Values estimated by a neural network (not simulated directly):

compound; symmetry; case; theory; remark; result
amorphous Ge42Mg35La23 oxynitride with 50% N; -; -; ML-r2SCAN with HSE06's shift; "a learned potential made the glass; this method failed a lab check"; predicted Tauc gap 3.5 eV
Rb3Li2Tl2Au3F26; P1, no. 1; -; ML-DFT (r2SCAN); without LO-TO splitting; highest phonon wavenumber at q = 0 (without LO–TO splitting) 672 1/cm
ordered Hf0.5Ti0.5Pt3; P6_3/mmc, no. 194; -; ML-DFT (r2SCAN); -; predicted VBM–CBM gap 0.0 eV
Re6RuOs; P-3m1; (0001) surface; ML-DFT (r2SCAN); -; WF 5.0 eV
ZrTi2C; Cmmm, no. 65; (021) face; ML-DFT (r2SCAN); -; WF 3.7 eV
Mg8Zn7Cd7As14P2; Pnma, no. 62; -; ML-hybrid DFT (HSE06); -; predicted VBM–CBM gap 0.7 eV
CrNi6Ga; P4/mmm, no. 123; -; ML-DFT (r2SCAN); -; enthalpy of formation -0.1 eV atom⁻¹
In0.59Ta0.28As0.13 metallic glass; -; -; ML-r2SCAN with HSE06's shift; "a learned potential made the glass; this method failed a lab check"; predicted Tauc gap 1.6 eV
Y impurity in Pt at T = 450 K; -; -; ML-DFT (r2SCAN); -; Gibbs free energy of grain boundary segregation -0.8 eV
P-62m Pd2Ge(10-10) on P63mc AlN(11-20), fit 2; -; -; ML-r2SCAN+rVV10 with HSE06 band edges; this method failed a lab check; ΦBn 3.1 eV
interface of In0.3125Ga0.6875As0.5Sb0.5 with In0.8125Al0.1875As, (001) orientation, at the in-plane lattice constant of InP; -; -; ML-HSE06 + spin-orbit coupling; this method failed a lab check; VBO (first layer relative to the second layer) 0.5 eV
Hf (hafnium); P6_3/mmc, no. 194; dilute Ag impurity; ML-DFT (r2SCAN); -; solution energy referenced to the solute's elemental chemical potential 0.4 eV
Rh2Zr2O7; Fd-3m, no. 227; -; ML-r2SCAN+rVV10; -; shear modulus 114 GPa
Ba2LaAu6; P6/mmm, no. 191; -; ML-DFT (r2SCAN); -; plasma frequency 4.0 eV
NaMgN; Pnma, no. 62; (011) face; ML-DFT (r2SCAN); -; ionization potential (IP) 2.4 eV
a-Nb0.72Sr0.28O2.08; -; -; ML-r2SCAN with HSE06's shift; "a learned potential made the glass; this method failed a lab check"; predicted Tauc gap 4.4 eV
Ba4Au4Si2Te9; Pbam, no. 55; Au/Te site exchange, charge: 0; ML-r2SCAN+rVV10; -; close anti-site pair energy 1.8 eV
ThSiS4; I4_1/amd, no. 141; neutral vacancy on the sulfur sublattice, S-rich; ML-r2SCAN+rVV10; -; ΔEf 3.0 eV
CuBSe2; I-42d; Mg on Cu's site; ML-r2SCAN with HSE06 band edges; further charges may be stable; transition level ε(+1/0) measured from the VBM 2.3 eV
RbGeI3 (rubidium germanium iodide); P2_12_12_1, no. 19; (011) face; ML-DFT (r2SCAN); -; ionization potential (IP) 5.9 eV
TeSnP2; I-42d, no. 122; antisite phosphorus on the tellurium sublattice; ML-r2SCAN with HSE06 band edges; further charges may be stable; transition level ε(+1/0) measured from the VBM 0.0 eV
interface of KNbO3 with PbZr0.75Sn0.25O3, (001) orientation, at the in-plane lattice constant of PbSnO3; -; -; an ML model of a dielectric-dependent hybrid + spin-orbit coupling; this method failed a lab check; CBO (second layer relative to the first layer) 1.2 eV
Ni2InSb3; Pm, no. 6; (100) face; ML-r2SCAN+rVV10; -; WF 4.6 eV
SrO (strontia); Fm-3m, no. 225; (111) face; an ML model of the study of adsorption in HSE06 (starting from r2SCAN's structures); -; HSE06-calculated oxygen adsorption energy ΔE_O 1.5 eV
amorphous silicon aluminum barium oxynitride (Al/(Si+Al+Ba) = 0.15, Ba/(Si+Al+Ba) = 0.15, N/(N+O) = 0.2); -; -; ML-r2SCAN+rVV10; a learned potential made the glass; Young's modulus of elasticity 84 GPa
Si (001) covered by Ti3Rh5, with Ca segregated at the interface; -; -; ML-r2SCAN with HSE06 band edges; this method failed a lab check; ΦBn 0.5 eV
amorphous titanium aluminum oxynitride (Al/(Ti+Al) = 0.06, N/(N+O) = 0.22); -; -; ML-r2SCAN with HSE06's shift; "a learned potential made the glass; this method failed a lab check"; predicted Tauc gap 3.3 eV
SrMg6Ga6Ge2O20; C2/c, no. 15; vacancy on the strontium sublattice; ML-hybrid DFT (HSE06); further charges may be stable; transition level ε(0/−1) measured from the VBM 0.9 eV
BaV2O6; Pbam; Mo on V's site; ML-r2SCAN with HSE06 band edges; further charges may be stable; transition level ε(+1/0) measured from the VBM 2.8 eV
Sr3Mg3FeAgPd7; P-62m, no. 189; (0001) face; ML-DFT (r2SCAN); -; surface energy σ 0.9 J/m²
crystalline NbTc gate electrode on a-HfO2, with 2 O/nm² at the interface; -; -; ML-DFT (r2SCAN); "a learned potential made the glass; this method failed a lab check"; effective work function (EWF) 4.1 eV
CsMgScSe3; Cmcm, no. 63; -; ML-TASK; -; predicted VBM–CBM gap 3.0 eV